Compound; Space group; Theory; Imaginary part of the interband dielectric function at 0.5 eV
BiCuLa2Ca4H2; Pmmn; ML-r2SCAN meta-GGA; 29
SnAlZn2Pd4; P4mm; ML-r2SCAN meta-GGA; 58
BiPd2Ca8; C2/m; ML-r2SCAN meta-GGA; 57
AlY4Ca; Cmcm; ML-r2SCAN meta-GGA; 51
AuPb4; C2/m; ML-r2SCAN meta-GGA; 110
GaAuIrAl; I-4m2; ML-r2SCAN meta-GGA; 28
Bi2Pd; I4/mmm; ML-r2SCAN meta-GGA; 40
Zr4Al2CuRh; C2/m; ML-r2SCAN meta-GGA; 73
Pd3Ir8Re16Ti21; Cmm2; ML-r2SCAN meta-GGA; 55
Ga2LaSr8; C2/m; ML-r2SCAN meta-GGA; 46
CuRhBe2; P1; ML-r2SCAN meta-GGA; 55
RuGaAl6Ca6; C2/m; ML-r2SCAN meta-GGA; 58